# A fitted model's guesses for real and hypothetical materials (not calculations)

Compound; Space group; Method; Remark; Estimated least direct gap with spin-orbit coupling [eV]
rhombohedral NaBa₃SbO₆; R-3c, no. 167; ML-DFT-HSE06; -; 4.82
LiAsTeS; Cc; ML-GW (G₀W₀@r2SCAN); -; 1.21
cubic HfNb₂O₇; Pa-3, no. 205; ML-DFT-HSE06; -; 5.12
orthorhombic K₂NaLiS₂; Ibam, no. 72; ML-DFT-HSE06; -; 3.97
triclinic O₁₀H₁₀Cl₈N₂Sn; P-1, no. 2; ML-DFT-HSE06; -; 4.42
orthorhombic CsEr₂Na₃Te₅; C222₁, no. 20; ML-r2SCAN+rVV10; 4f levels left out; 1.82
Li4Tl4Se7S; P321; ML-DFT-HSE06; -; 1.34
orthorhombic BaCa₂MgTe₄; Cmcm, no. 63; ML-DFT-HSE06; -; 2.12